At the ML-r²SCAN level, Mg5Ni4Zn (P4/mmm) shows an ε2 at 3 eV excluding the intraband (Drude) term of 11.4.